Surrogate-model predictions

Q: What does ML-estimated hybrid DFT (HSE06) give for interstitial F next to interstitial K in cubic BAs (F-43m)?
A: The pair binding energy (neutral pair from neutral constituents, > 0 is attractive) is 2.74 eV.